Estimated by a model fitted to DFT

RuB₂(001) (Pmmn)/ZnAs(100) (Pbca); surrogate r2SCAN+rVV10 (remark: this method failed a lab check: work of separation); work of separation: 2.39 J/m²
BaGeF₆(101̄0) (R3̄m)/PrN(100) (Fm3̄m); surrogate r2SCAN+rVV10; work of separation: 0.68 J/m²
Cmcm FeAl6(100) on P4/nmm ZrSiS(001); surrogate r2SCAN+rVV10; work of separation: 0.94 J/m²
CoSi(110) (P2₁3)/TiSe₂(0001) (P3̄m1); surrogate r2SCAN+rVV10; work of separation: 0.67 J/m²
BaAg₅(112̄1) (P6/mmm)/Mg(101̄0) (P6₃/mmc); surrogate r2SCAN+rVV10; work of separation: 1.48 J/m²
ZrRh₃(100) (Pm3̄m)/Ru₅Si₃(010) (Pbam); surrogate r2SCAN+rVV10; work of separation: 4.5 J/m²
Pd₃S(001) (Cmcm)/TiSi₂(010) (Cmcm); surrogate r2SCAN+rVV10; work of separation: 3.4 J/m²
Zn(0001) bonded to InTaO₄(010); surrogate r2SCAN+rVV10 (remark: this method failed a lab check: a work of adhesion's change between two substrates); work of separation: 0.88 J/m²
PbSe(111) (Fm3̄m)/CdSe(0001)A (P6₃mc); surrogate r2SCAN+rVV10; work of separation: 0.58 J/m²
YAg(100) (Pm3̄m)/LiNbO₂(0001) (P6₃/mmc); surrogate r2SCAN+rVV10 (remark: this method failed a lab check: work of separation); work of separation: 0.88 J/m²
Pnnm NiSb2(010) on P42/mnm TaO2(100); surrogate r2SCAN+rVV10; work of separation: 0.92 J/m²
Im-3m Fe(110) on Pm-3m AuZn(100); surrogate r2SCAN+rVV10; work of separation: 3.46 J/m²
Ni(100) (Fm3̄m)/SiO₂(011̄1) (P3₂21); surrogate r2SCAN+rVV10 (remark: this method failed a lab check: work of separation); work of separation: 2.04 J/m²
Cmcm BaPd(111) on P-6m2 MoC(11-20); surrogate r2SCAN+rVV10; work of separation: 2.27 J/m²
F-43m ScPtSb(110) on Pnnm CaCl2(110); surrogate r2SCAN+rVV10; work of separation: 0.5 J/m²
Pnma TcP3(100) on Pmc21 AlGaN2(110) [wurtzite (10-10)]; surrogate r2SCAN+rVV10; work of separation: 2.45 J/m²